trigonal Sc₂Ga₃Ta₆ (P-31m) by ML-r2SCAN => predicted bandgap 0.0 eV
monolayer α-In2Se3 (tetrahedral In down) on 1T-TaSe2 by ML-r2SCAN+rVV10 => work of separation without relaxation 0.2 J/m²
non-crystalline Ti₀.₆₈Zr₀.₃₂ by ML-r2SCAN (remark: a learned potential made the glass; the modulus is about 15% above a fully relaxed glass's) => tensile modulus 75 GPa
orthorhombic GaPd₄Ge (1 1 1) (Pnma) by ML-r2SCAN => surface energy σ 1.4 J/m²
monoclinic Zn₄Cu₃RhCa₂ (Cm) by ML-r2SCAN => G-modulus 25 GPa
orthorhombic AgGeInS₃ (1 3 0) (C222) by ML-r2SCAN+rVV10 => ionisation energy 5.6 eV
Ta3Ni4N6 (P1), (01-1) surface by ML-PBEsol => vacuum work function 4.5 eV
P-3m1 SnS2(0001) on Pnnm CaBr2(010), fit 2 by ML-r2SCAN+rVV10 with HSE06 band edges => valence band lineup (SnS₂ measured from CaBr₂) 0.5 eV
orthorhombic SnSc₂Se₄ (Cmcm), tin vacancy (V_{Sn}) diffusion, ion charge: 2, path: the easiest by ML-r2SCAN+rVV10 on a learned potential's paths => diffusion barrier 1.2 eV
rhombohedral Fe₃Ga₉Cr₃SeO₂₄ (R-3) by ML-r2SCAN => predicted bandgap 0.8 eV
hexagonal BaGeTeO₆ (P-6c2), N_{Te} center by ML-HSE06 (remark: further charges may be stable) => acceptor level (0/1-) above E_v 2.3 eV
Li4AmSb2 (R-3m) by ML-r2SCAN => K_0 36 GPa
Ti3TaIr2 (P4/mmm) by ML-r2SCAN => K_0 208 GPa
LaIr2 (P6/mmm) by ML-r2SCAN => bare plasma frequency ω_pl 3.0 eV
KNbO₃/PbZr₀.₇₅Sn₀.₂₅O₃ interface, pseudomorphic on Ba₀.₅Sr₀.₅Hf₀.₂₅Sn₀.₇₅O₃(001) by an ML model of a dielectric-dependent hybrid+SOC (remark: this method failed a lab check) => valence band lineup (KNbO₃ measured from PbZr₀.₇₅Sn₀.₂₅O₃) -0.5 eV
AlGaAs₂(110)/PdGa interface by ML-r2SCAN with HSE06 band edges (remark: this method failed a lab check) => φ_Bn 1.0 eV
trigonal SnMgTeO₆ (P-31c) by ML-r2SCAN => G-modulus 70 GPa
cubic YN(100) on top of cubic BeSe(100) by ML-r2SCAN+rVV10 with HSE06 band edges => valence band lineup (YN measured from BeSe) -0.2 eV
ZnGa2SeS3 (Pbam), (001) surface by ML-r2SCAN => ionisation energy 6.3 eV
RuIr6Cu (P4/mmm) by ML-r2SCAN => formation enthalpy 0.0 eV/atom
Bi2W2O7(TeO3)2 (Aem2) by ML-r2SCAN => formation enthalpy -1.7 eV/atom
amorphous SiO₂/HfO₂ interface modified by an oxide layer of 50 at.% Ac and 50 at.% Pa on a cation basis by ML-r2SCAN (remark: a learned potential made the glass; this method failed a lab check; the HfO2 is largely crystalline) => threshold voltage shift -0.35 V
trigonal Ga₂Sb₃Te (0001) (P-3m1) by ML-r2SCAN => r²SCAN adsorption energy of H 0.7 eV
PbHfO₃/Ca₀.₅Pb₀.₅ZrO₃ interface, pseudomorphic on La₀.₅Y₀.₅Al₀.₂₅Lu₀.₇₅O₃(001) by an ML model of a dielectric-dependent hybrid+SOC (remark: this method failed a lab check) => valence band lineup (PbHfO₃ measured from Ca₀.₅Pb₀.₅ZrO₃) -0.3 eV